Machine-learning estimates, not calculations

[ML-HSE06] theta-Al2O3, substitutional yttrium on the aluminum sublattice next to interstitial fluorine: binding energy of the neutral pair = 0.7 eV
[ML-estimated HSE06] 3C-SiC [F-43m], nearest-neighbor pair of an extra, interstitial K atom and O in place of one C atom (remark: shallow levels aren't counted): E(+3/+2) − E_VBM = 0.98 eV